Calculated results with some random noise added

AlN, substitutional Li on the Al site complexed with substitutional Be on the Al site / approximate HSE06 / (0/-) CTL above the VBM 0.69 eV
diamond cubic Si (space group Fd-3m), Al on Si's site next to N on Si's site / approximate HSE06 / (0/-) CTL above the VBM 1 eV
4H-SiC (space group P63mc, No. 186), substitutional Ti on the Si site complexed with substitutional S on the C site / approximate HSE06 / (2+/+) CTL above the VBM 1.98 eV
α-quartz SiO2 (space group P3221, No. 154), O-site vacancy complexed with substitutional As on the Si site / approximate HSE06 (remark: the host may rearrange around As_Si–v_O(+2); As_Si–v_O(+2) may not be converged; the host may rearrange around As_Si–v_O(+1)) / (2+/+) CTL above the VBM 0.36 eV
hexagonal La2O3 (space group P-3m1), Al on La's site next to Hf on La's site / approximate HSE06 / (+/-) CTL above the VBM 4.51 eV
2H-WS2, substitutional Re on the W site complexed with substitutional Cl on the S site / approximate HSE06 / (+/0) CTL above the VBM 0.23 eV
α-quartz GeO2, substitutional Hf on the Ge site complexed with substitutional Al on the Ge site / approximate HSE06 / (0/-) CTL above the VBM 1.97 eV
monoclinic HfO2, substitutional Ta on the Hf site complexed with substitutional Si on the Hf site / approximate HSE06 / (2+/+) CTL above the VBM 0.33 eV
antiferrodistortive TiSrO3, H at an interstitial site complexed with substitutional Al on the Ti site / approximate HSE06 (remark: sensitive to the host's soft mode; the perfect host can distort, which the reference lacks) / (+/0) CTL above the VBM 0.11 eV
alpha-Al2O3 (space group R-3c), Ga on Al's site next to Zn on Al's site / approximate HSE06 (remark: some electrons of Ga_Al–Zn_Al(-3) may be the host's own) / (-/3-) CTL above the VBM 8.17 eV
rhombohedral LaAlO3 (space group R-3c), La vacancy / approximate HSE06 / (2+/+) CTL above the VBM 0.34 eV
baddeleyite (ZrO2), substitutional Ga on the Zr site complexed with substitutional C on the O site / approximate HSE06 / (+/3-) CTL above the VBM 3.43 eV